Compound, Symmetry, Case, Theory, Remark, Transition level above valence band (0/-1) [eV]
Ca2Bi2Se5, P-3m1, As on Se's site, ML-r²SCAN+rVV10 with HSE06 band edges, further charges may be stable, 0.1
ScBO3, R-3c, nitrogen incorporated on the oxygen sublattice (NO), ML-r²SCAN with HSE06 band edges, further charges may be stable, 2.9
CaMg2Bi2, P-3m1, lithium incorporated on the calcium sublattice (LiCa), ML-HSE06 hybrid DFT, further charges may be stable, 0.0
As2Se3, P2_1/c, antimony incorporated on the selenium sublattice (SbSe), ML-r²SCAN+rVV10 with HSE06 band edges, further charges may be stable, 0.9
Mg9Si5, R32, magnesium on the silicon site (MgSi), ML-HSE06 hybrid DFT, further charges may be stable, 0.1
GeSeS, P2_1/c, antimony incorporated on the germanium sublattice (SbGe), ML-r²SCAN+rVV10 with HSE06 band edges, further charges may be stable, 1.5
Li2Ti4O9, C2/m, missing lithium atom (VLi), ML-HSE06 hybrid DFT, further charges may be stable, 1.0
Y2Cr4O15, P2_1/c, chromium on the yttrium site (CrY), ML-HSE06 hybrid DFT, further charges may be stable, 3.0
Sr6Ca18TiGe3O32, P-1, titanium on the strontium site (TiSr), ML-r²SCAN with HSE06 band edges, further charges may be stable, 4.4
AlV3O9, C2/c, silicon incorporated on the vanadium sublattice (Si_{V}), ML-r²SCAN with HSE06 band edges, further charges may be stable, 1.6
Ag2InGaTe4, I-4, magnesium incorporated on the gallium sublattice (MgGa), ML-r²SCAN+rVV10 with HSE06 band edges, further charges may be stable, 0.0
Ba3HfF10, Cmcm, Ta on Hf's site, ML-HSE06 hybrid DFT, further charges may be stable, 8.3